Q: What does ML-r²SCAN+rVV10 with HSE06 band edges give for LiPb (011̄2) on top of tetragonal HfO₂ (001) (remark: this method failed a lab check)?
A: The Φ_Bn is 1.25 eV.

Task: estimate the ML-r²SCAN+rVV10 with HSE06 band edges result for LaSn₃ (111) on top of InSe (0001) [P6₃/mmc] (remark: this method failed a lab check).
Answer: Φ_Bn -0.37 eV

Task: estimate the ML-r²SCAN+rVV10 with HSE06 band edges result for Pnnm Zr2Se(010) on R3m Sb2TeSe2(0001) (remark: this method failed a lab check).
Answer: Φ_Bn -0.05 eV

Q: What does ML-r²SCAN+rVV10 with HSE06 band edges give for I4/mcm CuAl2(110) on R-3m Ba3As2O8(0001) (remark: this method failed a lab check)?
A: The Φ_Bn is 1.45 eV.